Machine-learning estimates, not calculations

estimated r2SCAN+rVV10 run on Cd(0001)/TiN(001) stack (remark: this method has passed no lab check, and failed one on pairs that react) finished: work of separation = 0.94 J m-2
estimated r2SCAN+rVV10 run on FeCo(110) (Pm-3m) on Ti3InN(110) (Pm-3m) finished: work of separation = 4.61 J m-2
estimated r2SCAN+rVV10 run on I4/mmm Y2BiO2(001) on P21/m HfTe3(001) finished: work of separation = 2.16 J m-2
estimated r2SCAN+rVV10 run on PtSi(101) (Pnma) on Pt2Si(101) (I4/mmm) finished: work of separation = 2.6 J m-2
estimated r2SCAN+rVV10 run on VRh3(100) (Pm-3m) on SrN2O6(110) (Pa-3) (remark: this method failed a lab check: work of separation) finished: work of separation = 1.62 J m-2
estimated r2SCAN+rVV10 run on ScPt(110) (Pm-3m) on Zr5Al3C(10-10) (P63/mcm) finished: work of separation = 3.21 J m-2
estimated r2SCAN+rVV10 run on Re(0001) on Hf-ended SrHfO3(101) (orthorhombic perovskite structure) (remark: this method failed a lab check: a work of adhesion's change between two substrates) finished: work of separation = 1.52 J m-2
estimated r2SCAN+rVV10 run on CrSb(10-10) (P63/mmc) on K2SnCl6(110) (Fm-3m) (remark: this method failed a lab check: work of separation) finished: work of separation = 0.66 J m-2
estimated r2SCAN+rVV10 run on PbTiO3(100) (P4mm) on BiSe2(100) (C2/m) finished: work of separation = 0.8 J m-2
estimated r2SCAN+rVV10 run on BaAg5(10-10) (P6/mmm) on W2B(211) (I4/mcm) finished: work of separation = 2.34 J m-2
estimated r2SCAN+rVV10 run on SnO(001) (P4/nmm) on Ta3I7(001) (Cmce) finished: work of separation = 0.2 J m-2
estimated r2SCAN+rVV10 run on Nb(110) on Si2N2O(110) (sinoite structure) (remark: this method failed its lab check) finished: work of separation = 2.56 J m-2
estimated r2SCAN+rVV10 run on Ti3O(10-10) (P-31c) on CoPt(101) (P4/mmm) finished: work of separation = 4.2 J m-2
estimated r2SCAN+rVV10 run on HfSiO4(101) (I41/amd) on Cs2GeF6(110) (Fm-3m) finished: work of separation = 0.52 J m-2
estimated r2SCAN+rVV10 run on LaRh2(100) (Fd-3m) on CaSe(100) (Fm-3m) (remark: this method failed a lab check: work of separation) finished: work of separation = 1.15 J m-2
estimated r2SCAN+rVV10 run on Ru(0001) (P63/mmc) on NbIr3(110) (Pm-3m) finished: work of separation = 5.07 J m-2